{"formula": "InSbO4", "sg": "C2/c", "case": "Sb on In's site", "xc": "ML-HSE", "remark": "further charges may be stable", "transition level above valence band (+1/0) [eV]": 2.78}
{"formula": "RbLaTe2O8", "sg": "P-3m1", "xc": "ML-r²SCAN", "estimated band gap [eV]": 3.44}
{"formula": "glassy 50SiO2–38.9ZrO2–11.1Al2O3 (mol%)", "xc": "ML-r²SCAN with HSE06's shift", "remark": "a learned potential made the glass; this method failed a lab check", "estimated Tauc gap [eV]": 5.65}
{"formula": "GeTe(100) [Fm-3m] with a Pd(100) [Fm-3m] overlayer", "xc": "ML-r²SCAN+rVV10 with HSE06 band edges", "remark": "this method failed a lab check", "electron barrier [eV]": 0.39}